Predictions of a model fitted to DFT (not calculations).

| Crystal | Symmetry | Theory | Reflectance (633 nm) [%] |
|---|---|---|---|
| monoclinic MnRh$_8$Zn$_2$ | No. 12 | ML-r2SCAN | 72.7 |
| cubic La$_4$FeIn$_{12}$ | No. 229 | ML-r2SCAN | 66.8 |
| orthorhombic YV$_5$Ge$_2$ | No. 71 | ML-r2SCAN | 54.5 |
| orthorhombic Ba$_3$Ga$_2$Sn$_2$ | No. 71 | ML-r2SCAN | 42.9 |
| monoclinic Sc$_3$S$_4$ | No. 12 | ML-r2SCAN | 11.4 |
| monoclinic Ba$_4$Rh$_3$Pd | No. 6 | ML-r2SCAN | 47.1 |
| rhombohedral ScHf$_3$Te$_8$ | No. 166 | ML-r²SCAN+rVV10 | 43.5 |
| trigonal Ti$_4$MoCo | No. 164 | ML-r2SCAN | 58.2 |